To the reader: each result here is what a machine-learned model estimates the named functional would give, not a calculation or measurement. Some random noise has been added.

The surrogate r2SCAN+rVV10 result for the relaxed interfacial work of separation of Ag(001) on Mo2N(001) (anti-anatase structure) with an amount of N equivalent to 0.44 ML where the two meet (remark: this method has passed no lab check, and failed one on pairs that react) is 0.4 J/m2.
The predicted total vacancy-dopant binding energy for a vacancy with four C on neighbouring lattice sites in germanium (remark: all defects neutral), using surrogate HSE06, is 0.7 eV.
Result for an interstitial Hf atom at the interface of Ge(001) with an overlayer of amorphous PrYO3 (remark: an idealized interface; a learned potential made the glass), surrogate r2SCAN level, best-site segregation energy: -4.6 eV.
The surrogate r2SCAN data give the relaxed work of separation (impurity left on the energetically preferred surface) for FeB-type TiB(101) coated with Cr(110), with H at a dose of 1.2e15 cm^-2 at the boundary (remark: not checked against measurements) as about 2.4 J/m2.
The dopant segregation energy (positive if the dopant prefers the semiconductor interior to every interface site) that surrogate r2SCAN assigns to NbAl3 on Si(111) with Bi on the Si sublattice at the interface (remark: an idealized interface) is about -1.2 eV.
In this work, the solute segregation energy (energy with the dopant at its preferred interface site less that with it in the semiconductor) for Zr at an interstitial site at the plane of contact between Y2Au and SiGe(001) (remark: an idealized interface) at the surrogate r2SCAN level is about -1.62 eV.
With the surrogate HSE06 functional, the pair binding energy for the nearest-neighbour pair of a substitutional N atom and the Ni_i defect in Si (remark: all defects neutral) works out to about 1.1 eV.
Checked the surrogate r2SCAN interface segregation energy (referenced to the dopant inside the semiconductor, negative if the best interface site attracts it) for interstitial H located at the SiGe(110)/Nb3Au2 (relaxed from COD 1510447) boundary (remark: an idealized interface) and got -1.81 eV.
